Task: estimate the ML-r2SCAN+U result for STeO₆ in P2₁/c.
Answer: density 4.22 g/cm³

Task: estimate the ML-r2SCAN meta-GGA result for Na₂SeO₄ in Fddd.
Answer: density 3.26 g/cm³

Q: What does ML-r2SCAN0 give for BaW₂TeO₉ in P2₁?
A: The density is 6.90 g/cm³.

Task: estimate the ML-r2SCAN meta-GGA result for Dy2Mn2O3S2 in I4/mmm.
Answer: density 6.54 g/cm³

Task: estimate the ML-r2SCAN+rVV10 result for Ba₄Al₃PN in C2.
Answer: density 4.06 g/cm³

Q: What does ML-r2SCAN meta-GGA give for CaErIr₂ in P4/mmm?
A: The density is 12.8 g/cm³.

Task: estimate the ML-r2SCAN meta-GGA result for Ba₅Pu₇Al₇Ga₄Pb₇ in P6₃/mmc.
Answer: density 8.31 g/cm³

Q: What does ML-r2SCAN+D4 give for Pt₅CdSi in P4/mmm?
A: The density is 16.8 g/cm³.